Estimates from a network trained on simulations for materials that may not exist

## Y2FeRuO7 [Imma], (100) surface
an ML model of the study of adsorption in HSE06 (starting from r²SCAN's structures) results
HSE06 ΔE_ads(H): -1.83 eV

## HgSn3Se7 [#148], substitutional nitrogen on the selenium site
ML-r²SCAN+rVV10 with HSE06 band edges results
remark: further charges may be stable
acceptor ionization energy (−1/0): 0.39 eV

## amorphous Sn21.1Mg9.8In6.8O62.3
ML-r²SCAN+rVV10 results
remark: a learned potential made the glass
formation energy per atom: -2.00 eV per atom

## amorphous Nb72Zr16Ca12 oxynitride with 32% N
ML-r²SCAN+rVV10 results
remark: a learned potential made the glass
modulus of elasticity in tension: 116 GPa

## ZnSn4(PO4)6 [#148]
ML-r²SCAN results
effective mass of a hole (m*h): 13.5 m₀

## MgFeC4O10 [#38], (100) surface
ML-r²SCAN results
valence band maximum below the vacuum level: 5.31 eV

## Fr2Cd(SeO3)2 [#97]
ML-r²SCAN results
remark: without LO-TO splitting
top zone-centre optical mode: 779 cm-1

## B0.9Nb0.1O1.6 on 4H-SiC
ML-r²SCAN with hybrid band edges results
remark: a learned potential made the glass; this method failed a lab check
conduction-band offset ΔEc (B0.9Nb0.1O1.6 relative to 4H-SiC): 1.72 eV

## Rb2Al5SnTe3As3 [#1]
ML-r²SCAN+rVV10 results
bulk modulus K: 33.8 GPa

## SrSc3Ge4 [#59]
ML-r²SCAN results
shear modulus μ: 47.0 GPa

## amorphous Hf18.4Ta12.8O68.8
ML-r²SCAN with HSE06's shift results
remark: a learned potential made the glass; this method failed a lab check
predicted Eg (Tauc): 4.87 eV

## a-SiO2/a-HfO2 (oxide layer: 75% Ti + 25% Al)
ML-r²SCAN results
remark: a learned potential made the glass; this method failed a lab check; the HfO2 is largely crystalline
gate threshold voltage shift: 0.006 V

## Mg8Co3O11 [#166], temperature: 300 K
ML-r²SCAN+U results
lattice thermal conductivity without isotope scattering: 18.4 W/m-K

## AgMg(110)/CaTiO3(001)
ML-r²SCAN+rVV10 results
remark: this method failed a lab check
ideal work of separation: 1.16 J m⁻²

## Sc4N3H3 [#12]
ML-r²SCAN results
r2SCAN electronic dielectric constant: 8.1

## amorphous Si17.2Mg12.4Ti7.9O62.5
ML-r²SCAN results
remark: a learned potential made the glass
formation energy per atom: -2.97 eV per atom